Rough figures, taken from calculations and perturbed at random

ordered ferroelectric hafnium zirconate, W_i diffusion, 2+ charge state by approximate r²SCAN → migration barrier (along [0 0 1]) 3.17 eV
Ge (Fd-3m), Pt migration by the interstitial mechanism, diamond-cubic, charge 0 by approximate HSE → migration barrier (in all three dimensions) 0.77 eV
gallium(III) antimonide (GaSb), Zn_i diffusion, neutral charge state by approximate HSE (remark: At the lowest form or the saddle a carrier is only weakly bound, and spreads over much of the supercell) → migration barrier (in all three dimensions) 1.17 eV
aluminium (Al), diffusion of Al-site Cr via Al vacancies by approximate r²SCAN (remark: The lowest form has the vacancy as far from the guest as the definition allows, so they may repel, and be kept together only by the definition) → migration barrier (in all three dimensions) 1.04 eV
columbium (Nb), diffusion of Nb-site vanadium via Nb vacancies by approximate r²SCAN → migration barrier (in all three dimensions) 1.17 eV
α-quartz germanium(IV) oxide, S_i diffusion, neutral charge state by approximate HSE → migration barrier (along [0 0 1]) 0.94 eV
cadmium(II) telluride (CdTe), Ag_i diffusion, 1+ charge state by approximate r²SCAN → migration barrier (in all three dimensions) 0.05 eV
fluorite-type calcium difluoride, Sn_i diffusion, neutral charge state by approximate r²SCAN (remark: r2SCAN's barrier changed by -0.34 eV from the smaller supercell to the larger, so it may not be converged in the cell's size) → migration barrier (in all three dimensions) 1.24 eV
AlAs (F-43m), Mn migration by the interstitial mechanism, zinc-blende, charge +2, unpaired electrons: 5 by approximate r²SCAN → migration barrier (in all three dimensions) 0.89 eV
bixbyite scandium sesquioxide, He_i diffusion, neutral charge state by approximate HSE → migration barrier (in all three dimensions) 1.19 eV
bixbyite yttrium sesquioxide, diffusion of Y-site Ge via Y vacancies, 2- charge state by approximate HSE → migration barrier (in all three dimensions) 2.44 eV
BN (F-43m), Ni migration by the interstitial mechanism, zinc-blende, charge 0 by approximate HSE → migration barrier (in all three dimensions) 0.87 eV
bcc elemental tantalum, diffusion of Ta-site Zr via Ta vacancies by approximate r²SCAN → migration barrier (in all three dimensions) 1.18 eV
diamond-cubic carbon, Sn_i diffusion, 2+ charge state by approximate HSE (remark: r2SCAN's barrier changed by -0.55 eV from the smaller supercell to the larger, so it may not be converged in the cell's size; In r2SCAN a form with the displaced host atom further from the guest, or the host further rearranged, lies up to 0.5 eV below the lowest compact form) → migration barrier (in all three dimensions) 4.65 eV
bulk 2H-moly disulfide, Pt_i diffusion, neutral charge state by approximate r²SCAN (remark: r2SCAN's barrier changed by -0.10 eV from the smaller supercell to the larger, so it may not be converged in the cell's size) → migration barrier (within the (0 0 1) plane) 0.87 eV
fluorite-type cobalt disilicide, diffusion of Co-site Ge via Co vacancies by approximate r²SCAN (remark: In r2SCAN the search met a form with two or more host atoms on other elements' sites, 1.7 eV under the path's top) → migration barrier (in all three dimensions) 2.77 eV
ZrSiO4 (I41/amd), Hf migration by the interstitial mechanism, zircon-type, charge +2 by approximate r²SCAN (remark: In r2SCAN a form with the displaced host atom further from the guest, or the host further rearranged, lies up to 0.1 eV below the lowest compact form) → migration barrier (along [0 0 1]) 0.58 eV
tetragonal zirconium(IV) oxide, N_i diffusion, 3+ charge state by approximate r²SCAN (remark: The lowest form's or the saddle's largest moves, in the smaller cell and then in HSE06, add up to over 0.8 Å, so HSE06's value is less sure) → migration barrier (in all three dimensions) 1.34 eV
orthorhombic yttrium(III) fluoride, Ag_i diffusion, neutral charge state, unpaired electrons: 1 by approximate HSE → migration barrier (along [0 1 0]) 0.51 eV
ZnSe (F-43m), In migration by the interstitial mechanism, zinc-blende, charge +1 by approximate HSE → migration barrier (in all three dimensions) 0.9 eV
orthorhombic disilicon dinitride oxide, Au_i diffusion, 1- charge state by approximate r²SCAN → migration barrier (along [0 0 1]) 0.69 eV
wolfram (W), diffusion of W-site Ta via W vacancies by approximate r²SCAN → migration barrier (in all three dimensions) 2.06 eV
Si (Fd-3m), Cu migration by the interstitial mechanism, diamond-cubic, charge +1 by approximate r²SCAN → migration barrier (in all three dimensions) 0.35 eV
rutile tin(IV) oxide, N_i diffusion, 3+ charge state by approximate r²SCAN → migration barrier (along [0 0 1]) 0.78 eV